Machine-learning estimates, not calculations

| crystal | method | remark | ideal work of separation [J/m2] |
|---|---|---|---|
| C49 ZrSi2(010)/α-B6O(01-12) stack | surrogate r2SCAN+rVV10 | this method failed a lab check: work of separation | 3.76 |
| cubic LaS(100)/cubic NbRuSb(100) stack | surrogate r2SCAN+rVV10 | this method failed a lab check: work of separation | 1.94 |
| rhombohedral LaCuO2(01-12)/orthorhombic Sr3As4(110) stack | surrogate r2SCAN+rVV10 | - | 0.86 |
| fcc Pd(111)/hexagonal MnTe(10-12) stack | surrogate r2SCAN+rVV10 | this method failed a lab check: work of separation | 2.19 |
| cubic LaH2(111)/cubic Mg2Ge(111) stack | surrogate r2SCAN+rVV10 | this method failed a lab check: work of separation | 0.93 |
| P4/nmm TaMoN(001) on I4/mmm Sr4As2O(001) | surrogate r2SCAN+rVV10 | this method failed a lab check: work of separation | 0.83 |
| C40 TaGe2(0001)/CsCl-type ThTe(111) stack | surrogate r2SCAN+rVV10 | - | 2.51 |
| Pm-3m TaIr3(111) on P63mc AlN(11-20) | surrogate r2SCAN+rVV10 | this method failed a lab check: work of separation | 2.92 |